Task: estimate the ML-r2SCAN with hybrid band edges result for the amorphous Nd0.6Y0.4O1.09N0.27/4H-SiC interface (remark: a learned potential made the glass; this method failed a lab check; 4f levels left out).
Answer: electron barrier -0.28 eV

Task: estimate the ML-r2SCAN with hybrid band edges result for the amorphous Tb0.6Nb0.4O1.16N0.5/GaN interface (remark: a learned potential made the glass; this method failed a lab check; 4f levels left out).
Answer: electron barrier 0.71 eV

Q: What does ML-r2SCAN with hybrid band edges give for amorphous Ti0.9Al0.1O1.95 on monolayer WSe2 (remark: a learned potential made the glass; this method failed a lab check)?
A: The electron barrier is -0.33 eV.

Task: estimate the ML-r2SCAN with hybrid band edges result for the amorphous B0.8Si0.2O0.97N0.42/GaN interface (remark: a learned potential made the glass; this method failed a lab check).
Answer: electron barrier 4.19 eV

Task: estimate the ML-r2SCAN with hybrid band edges result for amorphous La0.9Sc0.1O1.5 on 4H-SiC (remark: a learned potential made the glass; this method failed a lab check).
Answer: electron barrier 0.14 eV

Task: estimate the ML-r2SCAN with hybrid band edges result for the amorphous Pr2Ge2O7/1L WSe2 interface (remark: a learned potential made the glass; this method failed a lab check; 4f levels left out).
Answer: electron barrier 1.50 eV

Q: What does ML-r2SCAN with hybrid band edges give for amorphous Ta2Si2O9 on 4H-SiC (remark: a learned potential made the glass; this method failed a lab check)?
A: The electron barrier is 1.00 eV.

Task: estimate the ML-r2SCAN with hybrid band edges result for the amorphous Pr0.8Zn0.2O1.4/1L WS2 interface (remark: a learned potential made the glass; this method failed a lab check; 4f levels left out).
Answer: electron barrier 2.98 eV

Task: estimate the ML-r2SCAN with hybrid band edges result for the amorphous Be0.9Ba0.1O0.86N0.1/Ge interface (remark: a learned potential made the glass; this method failed a lab check).
Answer: electron barrier 3.45 eV

Task: estimate the ML-r2SCAN with hybrid band edges result for the amorphous Mg0.6Ge0.4O1.4/1L MoS2 interface (remark: a learned potential made the glass; this method failed a lab check).
Answer: electron barrier 1.93 eV

Task: estimate the ML-r2SCAN with hybrid band edges result for amorphous HfTiO4 on Ge (remark: a learned potential made the glass; this method failed a lab check).
Answer: electron barrier 1.65 eV

Q: What does ML-r2SCAN with hybrid band edges give for the amorphous TaO2.14N0.24/1L WS2 interface (remark: a learned potential made the glass; this method failed a lab check)?
A: The electron barrier is 0.52 eV.

Q: What does ML-r2SCAN with hybrid band edges give for the amorphous NTaO4/InGaSb2 interface (remark: a learned potential made the glass; this method failed a lab check)?
A: The electron barrier is 1.76 eV.

Task: estimate the ML-r2SCAN with hybrid band edges result for amorphous GeTiO4 on GaAs (remark: a learned potential made the glass; this method failed a lab check).
Answer: electron barrier 1.14 eV

Q: What does ML-r2SCAN with hybrid band edges give for amorphous In0.7Ti0.3O1P0.43 on 4H-SiC (remark: a learned potential made the glass; this method failed a lab check)?
A: The electron barrier is -0.83 eV.

Q: What does ML-r2SCAN with hybrid band edges give for amorphous Si0.8B0.2O1.63N0.18 on 4H-SiC (remark: a learned potential made the glass; this method failed a lab check)?
A: The electron barrier is 3.15 eV.